Every entry in this file is a machine-learned estimate of what the listed functional would return, not a calculated or measured result. Some random noise has been added.

The surrogate HSE06 complex binding energy (sum of the two neutral formation energies minus that of the neutral pair) for a complex of Ru on the Al sublattice and a single Zn interstitial at nearest-neighbour separation in LaAlO3 is 1.16 eV.
Within surrogate HSE06, the pair binding energy (neutral charge states, negative if unbound) for a single F atom replacing O directly beside H on the O sublattice in HfO2 (P21/c) comes to 2.32 eV.
Applied to the V_Si defect and substitutional Ca on the Si site on neighbouring sites in α-quartz SiO2, surrogate HSE06 gives the binding energy (energy released when two neutral defects form a neutral pair) as 3.3 eV.
The surrogate HSE06 result for the binding energy (energy released when two neutral defects form a neutral pair) of N at a site normally held by O directly beside a single Al atom replacing Hf in HfO2 (P21/c) is 0.8 eV.
The surrogate HSE06 number for the pair binding energy (neutral charge states, negative if unbound) of the centre in ZrSiO4 (I41/amd) resulting from the capture of interstitial Zr by the V_O defect is 2.9 eV.
The value we adopt for the surrogate HSE06 neutral complex binding energy of Na at an interstitial site next to C substituting for Al in AlAs (F-43m) is 0.3 eV.
For a single H atom replacing Se next to a vacancy on the W sublattice in monolayer WSe2 (remark: all defects neutral), surrogate HSE06 gives the defect-defect binding energy as about 1.4 eV.
What does surrogate HSE06 give for the neutral complex binding energy of an interstitial vanadium atom adjacent to N substituting for O in β-Ga2O3? 3.7 eV.
The surrogate HSE06 functional places the association energy (energy released on pairing, with all species neutral) for Si at a site normally held by C and a single Pd interstitial in adjacent positions in the diamond lattice at 0.51 eV.
The table lists the surrogate HSE06 binding energy (neutral pair relative to its separate neutral parts, positive if bound) for the Al-on-Ge substitution directly beside vanadium at an interstitial site in quartz-type GeO2 as 5.77 eV.
The predicted pair dissociation energy (energy needed to split the neutral pair into isolated neutral defects) for the Pt-on-Si substitution as a nearest neighbour of an empty C lattice site in 3C-SiC, using surrogate HSE06, is 5.3 eV.
We consider a single Zr atom replacing Ce adjacent to the Nb_i defect in CeO2, for which the surrogate HSE06 defect-pair binding energy (all species neutral, positive for attraction) is 1.6 eV.
We report the surrogate HSE06 binding energy for one H atom in place of a host O atom and an interstitial W atom in adjacent positions in the TiO2 (P42/mnm) lattice (remark: all defects neutral) as 1.53 eV.
The surrogate HSE06 number for the pair binding strength (energy by which the neutral pair lies below its separate neutral constituents) of one Hf atom in an interstitial position with Y on the C sublattice as its nearest neighbour in C is 6.8 eV.
What does surrogate HSE06 give for the binding energy (cost of moving the two defects far apart, all species neutral) of a defect pair in bulk 2H-MoS2 with interstitial Ni next to an extra vanadium atom between lattice sites? 0.6 eV.
